Estimates, from a fitted model

# ML-estimated band gap energy [electron volts]; ML-estimated volume per atom [Å³ per atom]
Cs4In4Si19 = 1.2 24.0
Cs6Zn10S13 = 3.9 25.5
Sr3Sc2Co2S2O5 = 1.7 15.26
InCuSe0.69S1.31 = 1.3 22.2
Rb3NbS4 = 3.2 32.2
W3P2O11 = 1.5 12.46
Si0.3Ge0.7O = 2.9 15.58
InGeSbSe = 0.58 27.9
RbSnAsS4 = 2.2 27.6
Gd0.7Nd0.3N = 1.2 15.80
MgSi0.06Ge0.94O3 = 5.8 9.82
Lu0.4Ho0.6VO4 = 3.7 13.13
In1.24Cu0.76Se2.3 = 1.0 25.3
Mg2Ge0.95Si0.05O4 = 6.3 10.53
Cu0.42Sb2S2.94O0.06 = 1.2 23.3
YAgGeS4 = 2.6 22.1
TlCuVO4 = 1.8 14.62
Y0.95Au0.05O1.4F0.2 = 3.4 13.76
Nd0.005Cu0.995O = 1.4 10.53
EuCuS2 = 1.7 20.0
La25FeSe39 = 1.6 27.2
K0.9Rb0.1H = 4.8 23.8
Ce0.72Sm0.28O1.8 = 3.2 14.02
P41212 ZnSi0.2P1.8 = 2.0 19.18